Output of a DFT surrogate for real and hypothetical materials (not simulated directly)

We ran ML-r2SCAN+rVV10 on glassy (SiO2)0.701(Na2O)0.247(K2O)0.052 (remark: a learned potential made the glass) and found that its Young's modulus E is 46.1 GPa.
We ran ML-r2SCAN+rVV10 on amorphous In71Zn18Si11 oxide (remark: a learned potential made the glass) and found that its Young's modulus E is 101 GPa.